Values estimated by a neural network for materials that may not exist (not simulated directly).

Compound, Theory, Remark, Hole barrier from In0.4375Al0.5625As0.375Sb0.625 into In0.125Al0.75Ga0.125As0.1875Sb0.8125 [eV]
In0.4375Al0.5625As0.375Sb0.625/In0.125Al0.75Ga0.125As0.1875Sb0.8125 on InAs(001), ML-HSE06 with spin–orbit coupling, this method failed a lab check, 0.00